A fitted model's guesses for materials that may not exist (not first-principles results):

[ML-r2SCAN+rVV10] amorphous Si₂₀.₁Hf₁₄.₅O₅₇.₅N₇.₈ (remark: a learned potential made the glass): elastic modulus = 102 GPa
[ML-GGA-PBEsol] Sc₂Al₄O₉ [#12]: incompressibility = 177 GPa
[ML-r²SCAN] crystalline Zn3Nb on amorphous ZrO2 (remark: a learned potential made the glass; this method failed a lab check): effective work function = 3.82 eV
[ML-r²SCAN] Ti₂TaRe [#225], (100) surface: surface formation energy = 2.34 J/m²
[ML-r2SCAN on a learned potential's paths] RuTe₃O₈ [#71], vacancy-mediated oxygen self-diffusion, path: the easiest: migration barrier E_m = 0.86 eV
[ML-r²SCAN] Na₂Ga(OAg)₄Cl [#129]: hole effective mass m_h* = 1.25 m₀
[ML-r2SCAN+rVV10] Cs₂V₄Cd₃O₁₄ [#2], (133̄) surface: ionization potential = 6.48 eV
[ML-r2SCAN+rVV10 with HSE06 band edges] Be2ZnTe3 [Cc], Te on Be's site (remark: further charges may be stable): (0/-) defect level above the top of the valence band = 1.51 eV
[an ML model of the study of adsorption in HSE06 (starting from r2SCAN+rVV10's structures)] Mg4Ir7P6 [Im-3m], (110) surface: HSE06 adsorption energy of CO = -1.94 eV
[ML-r2SCAN, quasi-harmonic to first order] Sc7P6Zr6N [R-3m]: α_V/3 at 300 K (r2SCAN) = 8.6 ppm/K
[ML-r2SCAN+rVV10 with HSE06 band edges] Pt2SnS6 [C2/m], Pt vacancy (remark: further charges may be stable): (+/0) defect level above the top of the valence band = 0.67 eV
[ML-r²SCAN] amorphous titanium-nitrogen (63 at.% Ti and 37 at.% N) (remark: a learned potential made the glass): dens. = 4.74 g/cm^3
[ML-r²SCAN] In₃P₆N₁₃ [#160], (0001) surface, from the bulk band edges: ionization potential = 6.26 eV
[ML-HSE] RbNa₃Lu₂O₅ [#63] (remark: without LO-TO splitting): top zone-centre optical mode = 610 cm-1
[ML-r²SCAN] stack with a mixed oxide of thorium (75%) and tin (25%) between amorphous SiO₂ and amorphous HfO₂ (remark: a learned potential made the glass; this method failed a lab check; the HfO2 is largely crystalline): V_t shift = -0.326 V
[ML-r2SCAN+U] BaWO₃F₂ [#63]: hole effective mass m_h* = 3.7 m₀
[ML-RPBE] Lu6Nb2C7 [P-62m], (10-10) surface: E_ad of Cl using RPBE = -2.69 eV
[ML-r2SCAN with hybrid band edges] SnO₂ on a 4H-SiC substrate (remark: a learned potential made the glass; this method failed a lab check): conduction-band offset ΔE_c (SnO₂ relative to 4H-SiC) = -1.85 eV
[ML-r2SCAN+rVV10] PdSi(111)–CoAl(110) interface (remark: this method failed a lab check): work of separation W_sep = 3.08 J/m²
[ML-HSE06 + SOC] AlAs₁₋ₓPₓ (x = 0.25)/AlₓGa₁₋ₓAs (x = 0.25) heterostructure (substrate: GaP₀.₆₂₅Sb₀.₃₇₅(001)) (remark: this method failed a lab check): hole barrier from AlAs₀.₇₅P₀.₂₅ into Al₀.₂₅Ga₀.₇₅As = -0.51 eV
[ML-r²SCAN] pyrochlore samarium dititanate (remark: 4f levels left out): predicted energy gap = 3.36 eV
[ML-r²SCAN] HfC/Ga₂AsSb(110) interface: interfacial energy = 0.85 J/m²
[ML-r2SCAN+U] Rb₂Ni₂Ti₂Te₇ [#162]: ΔH_f = -0.73 eV/atom
[ML-r2SCAN+rVV10 with HSE06 band edges] P63mc BeO(11-20) on P-3m1 La2O2Se(01-11): hole barrier from BeO into La₂O₂Se = -2.63 eV